compound; symmetry; method; mean electron mass [m_e]
Ca2MgO4; I4_1/amd; ML-r2SCAN; 0.94
C13H14BeClN4O4; P-1; ML-r2SCAN+rVV10; 8.6
C18H12Dy2O14; P-1; ML-r2SCAN+rVV10; 6.5
Ac4N2Se2S; P2_1/m; ML-r2SCAN+rVV10; 0.61
Be3Cr2CdGa2Se10; R3; ML-r2SCAN+rVV10; 2.14
NdCuO3; Pbcm; ML-r2SCAN+U; 2.61
Ba2Cu2Te2S; C2/m; ML-r2SCAN+rVV10; 0.42
K2PbAl2O6; C2/m; ML-r2SCAN; 0.64
Zn2MnF6; C2/m; ML-r2SCAN; 0.50
Ba2SrPbS4; Imma; ML-r2SCAN+rVV10; 0.44
RbK3H4; I4/mmm; ML-r2SCAN; 0.59
CoAl2Se4; Fd-3m; ML-r2SCAN+rVV10; 1.44